Estimated by a model fitted to DFT

Calculations on a complex of F at the O position and a Cu interstitial defect in polar orthorhombic HfO2 (space group No. 29) with surrogate HSE06 hybrid DFT yield an association energy (Fermi level at the host's own trapped hole's level, positive means attraction) of -0.56 eV.